Crystal	Space group	Case	Theory	Remark	Result
amorphous silicon magnesium oxynitride (Mg/(Si+Mg) = 0.11, N/(N+O) = 0.21)	-	-	an ML model of a learned potential	-	specific mass 2.49 g/cm^3
Sc₂Si₂Se₆	R-3	As at the Se position	ML-hybrid DFT (HSE06)	further charges may be stable	ε(+/0) − E_v 0.66 eV
Ca2SrP2	Cmc21	-	ML-hybrid DFT (HSE06)	-	electronic dielectric constant 6.42
ordered Ga₀.₂₅Al₀.₇₅N	P-43m	Mg at the Ga position, at the chemical potential limit most favorable to the defect	ML-r2SCAN with HSE06 band edges	further charges may be stable	defect formation energy with E_F halfway between the VBM and CBM 0.96 eV